Rough figures, taken from calculations and perturbed at random

{"compound": "HfO2", "space_group": "Pca21", "system": "Si on Hf's site next to Ta on Hf's site", "method": "approximate HSE", "remark": "the host may rearrange around Si_Hf–Ta_Hf(+3)", "binding energy Eb (positive if bound) for (Si_Hf–Ta_Hf)^{•••} from Si_Hf^{•} + Ta_Hf^{•} + h⁺ [eV]": 0.68}